Surrogate-model predictions

When anti-ThCr2Si2-type La2BiO2 (101) on orthorhombic Cu2ZnSiS4 (010) is calculated with ML-r2SCAN+rVV10 (remark: this method failed a lab check: work of separation), the ideal work of separation (W_sep) is 0.71 J/m2.
We ran ML-r2SCAN+rVV10 on P41212 Ti5Si4(100) on Fm-3m K2PtCl6(111) (remark: this method failed a lab check: work of separation) and found that its ideal work of separation (W_sep) is 1.81 J/m2.
When cubic RuAl (100) on orthorhombic perovskite BaTiO3 (100) is calculated with ML-r2SCAN+rVV10 (remark: this method failed a lab check: work of separation), the ideal work of separation (W_sep) is 2.63 J/m2.
When full-Heusler Co2FeAl (111) on low-BaSi2O5 (100) is calculated with ML-r2SCAN+rVV10 (remark: this method failed a lab check: work of separation), the ideal work of separation (W_sep) is 0.25 J/m2.